# Estimates from a network trained on simulations for possibly hypothetical materials (not calculations)

Crystal & Method & Remark & Estimated E_Tauc [eV] \\
\hline
Se0.62Ge0.32In0.06 glass & ML-r2SCAN with HSE06's shift & a learned potential made the glass; this method failed a lab check & 1.39 \\
amorphous W59Mg34B7 oxynitride with 18% N & ML-r2SCAN with HSE06's shift & a learned potential made the glass; this method failed a lab check & 3.74 \\
amorphous Sr71Si29 oxide & ML-r2SCAN with HSE06's shift & a learned potential made the glass; this method failed a lab check & 4.93 \\
Zr0.33Se0.29S0.28Te0.1 glass & ML-r2SCAN with HSE06's shift & a learned potential made the glass; this method failed a lab check & 1.80 \\
Al0.76La0.17Si0.07O1.54 glass & ML-r2SCAN with HSE06's shift & a learned potential made the glass; this method failed a lab check & 6.33 \\
amorphous Hf66Fe34 oxide & ML-r2SCAN with HSE06's shift & a learned potential made the glass; this method failed a lab check & 4.29 \\
Si0.53Na0.25Al0.22O1.52 glass & ML-r2SCAN with HSE06's shift & a learned potential made the glass; this method failed a lab check & 6.19 \\
Si0.98Y0.02O1.99 glass & ML-r2SCAN with HSE06's shift & a learned potential made the glass; this method failed a lab check & 7.57 \\